Output of a DFT surrogate for possibly hypothetical materials (not simulated directly):

When Mo3Ru on amorphous Al2O3 with 7 O/nm² between them is calculated with ML-r2SCAN meta-GGA (remark: a learned potential made the glass), the unrelaxed W_sep is 1.97 J/m^2.